Properties predicted by machine learning for materials that may not exist (not calculations).

| crystal | symmetry | case | theory | remark | result |
|---|---|---|---|---|---|
| Ba2C2At | Pmm2 | - | ML-r2SCAN | - | plasma energy in r2SCAN 2.3 eV |
| Y15Zr2Sb3Te13 | P63/mmc | - | ML-r2SCAN | - | bulk modulus 67 GPa |
| Sr14Ga12Sn12Rh | Cc | - | ML-r2SCAN | - | plasma frequency 1.5 eV |
| amorphous silicon scandium lanthanum oxynitride (Si0.38Sc0.36La0.26O1.01N0.454) | - | - | an ML model of a learned potential | - | density 4.3 g/cm³ |
| interface between a-Si0.6Al0.4O1.8 and InAlAs2 | - | - | ML-r²SCAN with hybrid band edges | a learned potential made the glass; this method failed a lab check | electron barrier 3.0 eV |
| Al0.75In0.25Sb–CdSe heterointerface, (001) orientation, at the in-plane lattice constant of InAs0.5P0.5 | - | - | ML-HSE06 with spin–orbit coupling | this method failed a lab check | hole barrier from the first layer into the second 1.4 eV |
| Au(001)/rhombohedral trifluoride-structured AlF3(01−12) interface | - | - | ML-r²SCAN+rVV10 | this method failed a lab check | work of separation 0.3 J/m² |
| Fm-3m LiF(100) on P-421m AgYTe2(100) | - | - | ML-r²SCAN+rVV10 with HSE06 band edges | - | valence offset (film less substrate) -3.7 eV |
| amorphous Al0.67Si0.17La0.16O1.59 | - | - | an ML model of a learned potential | - | density 3.5 g/cm³ |
| interface between a-Zr0.8Sc0.2O1.9 and Ge | - | - | ML-r²SCAN with hybrid band edges | a learned potential made the glass; this method failed a lab check | electron barrier 2.2 eV |
| Ca4Ta2O9 | P21/c | - | ML-r²SCAN and HSE06 | - | static dielectric constant 26 |
| BaGa2As2 | P2/m | single Ga ↔ Ba site swap, charge: 0 | ML-r2SCAN | - | energy to exchange two nearby atoms 2.4 eV |
| amorphous Te0.6Sb0.29Li0.11 | - | - | ML-r²SCAN+rVV10 | a learned potential made the glass | formation energy -0.1 eV/atom |
| amorphous Sb0.34Se0.34Te0.32 | - | - | ML-r²SCAN+rVV10 | a learned potential made the glass | formation energy -0.1 eV/atom |
| Gd3Pr5O12 | Ia-3d | oxygen vacancy (Va_O) diffusion, ion charge: -2, path: the easiest | ML-HSE06 on a learned potential's paths | - | migration barrier 0.5 eV |
| ZrMn2SiC | Cmcm | (112) surface | ML-r2SCAN | - | surface energy 1.8 J/m² |